## triclinic Rb3H6Rh4Cl9O33 (P1, No. 1)
ML-r²SCAN results
shear elastic modulus: 15.0 GPa